{"formula": "SSe3Zn4", "sg": "Pmn2_1", "xc": "ML-r2SCAN", "electronic permittivity by r2SCAN": 6.1}
{"formula": "durangite (AlAsFNaO4)", "xc": "ML-r2SCAN", "electronic permittivity": 2.7}